These notes report only estimates from a machine-learned model of what the named methods would give, not calculations or measurements. Some random noise has been added.

Here the interfacial work of separation for the Rh (001)/SiO2 (0001) (quartz type) interface with an amount of O equivalent to 0.80 ML (remark: not checked against measurements) is given by estimated DFT-r2SCAN as about 0.2 J m-2.
What does estimated DFT-HSE06 give for the binding energy (positive if they attract) (between neutral defects) of a vacancy of O next to interstitial Au in HfO2 (Pca21)? 5.97 eV.
Estimated DFT-HSE06 puts the association energy for neutral defects (positive = bound) for a nearest-neighbor Se_N–P_N pair in hexagonal boron nitride at 1.2 eV.
Estimated DFT-HSE06 | a pair made of a lanthanum atom occupying a silicon lattice site and an iron atom occupying a silicon lattice site (LaSi–FeSi) in zinc-blende SiGe (an ordered alloy) | Eb for neutral pair from neutral constituents (energy released on pairing) | 1.0 eV
Within estimated DFT-HSE06, the binding energy of the complex (neutral defects, isolated defects minus complex) for Pt on Ga's site next to interstitial Ni in zinc-blende GaP (F-43m) comes to 0.8 eV.
What does estimated DFT-r2SCAN give for the interfacial segregation energy of a substitutional Ga atom at the Yb3Ge5/Ge (111) interface (remark: an idealized interface)? 0.0 eV.
The estimated DFT-HSE06 prediction for the pair binding energy for neutral pair from neutral constituents (positive if bound) of a Na interstitial defect neighboring a Cu interstitial defect in zinc blende ZnTe is 1.1 eV.
Within the estimated DFT-r2SCAN approximation, the best-site segregation energy for the Zn/Si (110) interface with P substituting for Si (remark: an idealized interface) takes the value -1.0 eV.
For the binding energy of the added interstitial of an interstitial Mo atom bound to the vacancy-dopant cluster N4V in diamond-cubic Ge (Fd-3m) (remark: all defects neutral), estimated DFT-HSE06 yields 1.80 eV.
If you need the binding energy (positive if they attract) (between neutral defects) for substitutional Cr paired with substitutional Nb (Cr_Ge–Nb_Ge) in Ge, estimated DFT-HSE06 gives 2.0 eV.
Method: estimated DFT-HSE06; property: complex binding energy (energy released on pairing) for neutral defects; structure: aluminum on the cadmium site adjacent to interstitial manganese in CdTe (cadmium(II) telluride); value: 1.0 eV.
Within estimated r2SCAN+rVV10, the relaxed separation energy per unit area for an interface holding 11.2 C atoms per square nanometre between Ta (110) and Ti-terminated Mn5Si3-structured Ti5Si3 (0001) (remark: this method has passed no lab check, and failed one on pairs that react) comes to about 4.2 J m-2.
For a defect pair of a Zn interstitial defect and a Ta interstitial defect in zinc blende SiGe (F-43m, modeled as an ordered alloy), the binding energy (positive if they attract) (between neutral defects) at the estimated DFT-HSE06 level of theory is 1.3 eV.
